Estimates, from a fitted model

Columns: ML-estimated high-frequency dielectric constant; ML-estimated enthalpy of formation [eV atom⁻¹]; ML-estimated band gap [eV]; ML-estimated thermal conductivity κ [W/(m K)]; ML-estimated atomic volume Ω [Å³]
P₂Sn₅Si₃F₃₂: 2.25, -2.81, 5.92, 0.77, 15.03
CrNa3O7V: 3.33, -2.13, 2.25, 1.93, 13.53
Ba₃NaBr₇: 3.15, -2.45, 6.06, 0.61, 33.5
K₆P₈S₁₇: 4.25, -0.72, 2.71, 1.64, 26.1
Ca₀.₇₂Fe₀.₂₈O: 4.21, -2.77, 2.35, 4.73, 13.09
iodine(III) fluoride: 2.93, -1.33, 3.13, 1.14, 17.30
CaEu₂MnO₆: 5.3, -3.04, 1.86, 2.96, 12.21
RbDyHgTe₃: 7.3, -1.08, 1.64, 0.56, 34.9
cubic Na₀.₀₄K₀.₉₆F (Fm3̄m): 1.84, -2.95, 10.37, 4.33, 19.04
La₂NiSiO₆: 4.22, -3.19, 3.66, 3.46, 11.63
NaF₀.₆H₀.₄: 2.05, -1.87, 6.42, 5.5, 13.43
SrAlBiO4 (I4/mmm): 4.17, -2.61, 3.34, 1.86, 14.49
Sr3Ni(SO3)4: 2.86, -2.13, 3.71, 1.69, 14.29
AgIn₂Te₄: 9.4, -0.33, 0.81, 1.07, 33.2
Cs₂Ga₂ZnSe₄S: 4.48, -1.15, 2.88, 0.76, 29.7
CsBi₅S₈: 10.9, -0.47, 1.01, 0.59, 27.4